Machine-learning estimates, not calculations

At the surrogate r2SCAN+rVV10 level, P4/nmm ZrS(001) on I4/mcm W2B(101) shows a work per unit area to separate the interface into two free surfaces of 3.01 J m-2.